{"formula": "Cu2ZnSiSe4", "sg": "Pmn21", "case": "P on Si's site", "xc": "ML-HSE06 hybrid DFT", "remark": "further charges may be stable", "trap level E_t − E_v (+1/0) [eV]": 0.90}
{"formula": "monoclinic PdGeO₄", "sg": "C2/m", "case": "nitrogen substituting for oxygen (N_O)", "xc": "ML-DD-RSH-CAM", "remark": "further charges may be stable", "trap level E_t − E_v (+1/0) [eV]": 0.88}
{"formula": "orthorhombic CsTbZnSe₃", "sg": "Cmcm", "case": "nickel substituting for zinc (Ni_Zn)", "xc": "ML-r2SCAN+rVV10 with HSE06 band edges", "remark": "further charges may be stable; 4f levels left out", "trap level E_t − E_v (+1/0) [eV]": 0.32}
{"formula": "orthorhombic copper cadmium germanium sulfide", "sg": "Pmn2₁", "case": "magnesium substituting for copper (Mg_Cu)", "xc": "ML-HSE06 hybrid DFT", "remark": "further charges may be stable", "trap level E_t − E_v (+1/0) [eV]": 1.66}
{"formula": "orthorhombic Zn₂BeO₃", "sg": "Imm2", "case": "nitrogen substituting for oxygen (N_O)", "xc": "ML-HSE06 hybrid DFT", "remark": "further charges may be stable", "trap level E_t − E_v (+1/0) [eV]": 0.45}
{"formula": "trigonal tellurium", "sg": "P3₁21", "case": "hydrogen in an interstitial position (Hᵢ)", "xc": "ML-HSE06 hybrid DFT", "remark": "further charges may be stable", "trap level E_t − E_v (+1/0) [eV]": 0.55}
{"formula": "orthorhombic indium gallium zinc oxide", "sg": "Cmcm", "case": "tin substituting for indium (Sn_In)", "xc": "ML-HSE06 hybrid DFT", "remark": "further charges may be stable", "trap level E_t − E_v (+1/0) [eV]": 2.72}
{"formula": "SrGaAlS4", "sg": "P4/nbm", "case": "Si on Ga's site", "xc": "ML-r2SCAN with HSE06 band edges", "remark": "further charges may be stable", "trap level E_t − E_v (+1/0) [eV]": 3.40}
{"formula": "rhombohedral silver niobate", "sg": "R-3c", "case": "niobium-on-silver antisite (Nb_Ag)", "xc": "ML-DD-RSH-CAM", "remark": "further charges may be stable", "trap level E_t − E_v (+1/0) [eV]": 3.45}
{"formula": "rhombohedral CdIn₄As₄S", "sg": "R3m", "case": "erbium substituting for cadmium (Er_Cd)", "xc": "ML-HSE06 hybrid DFT", "remark": "further charges may be stable; 4f levels left out", "trap level E_t − E_v (+1/0) [eV]": 0.45}
{"formula": "cubic beryllium carbide", "sg": "Fm-3m", "case": "beryllium self-interstitial (Beᵢ)", "xc": "ML-r2SCAN with HSE06 band edges", "remark": "further charges may be stable", "trap level E_t − E_v (+1/0) [eV]": 1.86}
{"formula": "AuAsO4", "sg": "C2/c", "case": "F on O's site", "xc": "ML-HSE06 hybrid DFT", "remark": "further charges may be stable", "trap level E_t − E_v (+1/0) [eV]": 1.86}
{"formula": "cubic calcium indate", "sg": "Fd-3m", "case": "lithium substituting for calcium (Li_Ca)", "xc": "ML-HSE06 hybrid DFT", "remark": "further charges may be stable", "trap level E_t − E_v (+1/0) [eV]": 0.37}
{"formula": "tetragonal tricadmium silicate", "sg": "P4/nmm", "case": "promethium substituting for cadmium (Pm_Cd)", "xc": "ML-HSE06 hybrid DFT", "remark": "further charges may be stable; 4f levels left out", "trap level E_t − E_v (+1/0) [eV]": 2.50}
{"formula": "HfPdO4", "sg": "I41/a", "case": "Hf vacancy", "xc": "ML-r2SCAN with HSE06 band edges", "remark": "further charges may be stable", "trap level E_t − E_v (+1/0) [eV]": 0.97}
{"formula": "orthorhombic WMoO₆", "sg": "Amm2", "case": "rhenium substituting for tungsten (Re_W)", "xc": "ML-r2SCAN with HSE06 band edges", "remark": "further charges may be stable", "trap level E_t − E_v (+1/0) [eV]": 2.25}